Properties predicted by machine learning:

We ran ML-r²SCAN on Ti2NiPtAu8 [I4/mmm] and found that its electrical resistivity at 300 K is 24.9 μΩ·cm.
We ran ML-r²SCAN on rhombohedral Ca3ErRhO6 [R-3c, #167] and found that its modulus of rigidity (G) is 61 GPa.
We ran ML-r²SCAN on monoclinic Mg2Cu2Si [C2/m, #12] and found that its modulus of rigidity (G) is 39.9 GPa.
When tetragonal TiPt12Ga3 [P4/mmm, #123] is calculated with ML-r²SCAN, the plasma frequency ωp is 3.31 eV.
We ran ML-HSE06 on Ga6Bi4O15 [P-1] and found that its predicted band gap is 4.18 eV.
When SnGeClF3 [Aem2] is calculated with ML-HSE06, the predicted band gap is 4.51 eV.
When the interface of NaSbO3 with KTaO3 on a (001) NdScO3 substrate is calculated with an ML model of a dielectric-dependent hybrid + SOC (remark: this method failed a lab check), the conduction band lineup (second layer measured from the first layer) is 1.31 eV.
When In0.6875Al0.3125As0.3125Sb0.6875/CdSe on Zn0.625Cd0.375Se(001) is calculated with ML-HSE06 + SOC (remark: this method failed a lab check), the conduction band lineup (second layer measured from the first layer) is -0.67 eV.